The interchange of one Mo atom and one V atom in VMo (Pm-3m, no. 221) (charge: 0) was studied in ML-r²SCAN, where its defect formation energy E_form of a closely spaced antisite pair equals 0.5 eV.

Pm-3m scandium fluoride (110) with a Fm-3m titanium nitride (100) overlayer was studied in ML-r2SCAN+rVV10 with HSE06 band edges (remark: this method failed a lab check), where its n-type Schottky barrier equals 1.3 eV.